# Machine-learning estimates for possibly hypothetical materials (not first-principles results)

Calculations on Ca(O2)2 (I4/mcm) with ML-r²SCAN+U shifted to the HSE06 gap yield an estimated onset above band gap of 0.114 eV.

With ML-r²SCAN+rVV10 shifted to the HSE06 gap, we obtain for C4H20B20Cr4 (P-1) an estimated onset above band gap of 0.081 eV.

Calculations on SrCa2AsCl3 (P4/mmm) with ML-r²SCAN+rVV10 shifted to the HSE06 gap yield an estimated onset above band gap of 0.052 eV.

With ML-r²SCAN+rVV10 shifted to the HSE06 gap, we obtain for Al(BiH3)2Br3 (C2/m) an estimated onset above band gap of 0.360 eV.

Calculations on ThZr2S6 (P42/m) with ML-r²SCAN shifted to the HSE06 gap yield an estimated onset above band gap of 0.350 eV.

With ML-r²SCAN+rVV10 shifted to the HSE06 gap, we obtain for Na3Ag2I5 (C2/m) an estimated onset above band gap of 0.277 eV.

Calculations on CsBi3O5 (Pnma) with ML-r²SCAN+rVV10 shifted to the HSE06 gap yield an estimated onset above band gap of 0.159 eV.

Calculations on PbMgS3 (R3c) with ML-r²SCAN shifted to the HSE06 gap yield an estimated onset above band gap of 0.150 eV.

Calculations on Li3YBi2Se6 (C2/m) with ML-r²SCAN shifted to the HSE06 gap yield an estimated onset above band gap of 0.485 eV.

With ML-r²SCAN+rVV10 shifted to the HSE06 gap, we obtain for MgInO(PO4) (Pnnm) an estimated onset above band gap of 0.593 eV.

With ML-r²SCAN+rVV10 shifted to the HSE06 gap, we obtain for Ca3GeBr8 (Imm2) an estimated onset above band gap of 0.099 eV.

With ML-r²SCAN shifted to the HSE06 gap, we obtain for Ag4MnGe2S7 (Cc) an estimated onset above band gap of 0.100 eV.